crystal & symmetry & theory & remark & result \\
\hline
C15 LuIr$_2$(100)/orthorhombic MoO$_3$(100) interface & - & ML-r²SCAN+rVV10 & this method failed a lab check & ideal work of separation 2.89 J/m² \\
Ti3Au on β-Ga2O3(100) & - & ML-r2SCAN meta-GGA & - & interface energy -3.31 J/m² \\
K$_3$Mg$_2$F$_7$ & I4/mmm & ML-r²SCAN+U and HSE06 & - & ε$_∞$ 1.94 \\
AlGaAs$_2$ channel with an a-Si$_{0.9}$Mg$_{0.1}$O$_{1.9}$ dielectric & - & ML-r²SCAN with hybrid band edges & a learned potential made the glass; this method failed a lab check & CBO (barrier for electrons) 2.71 eV \\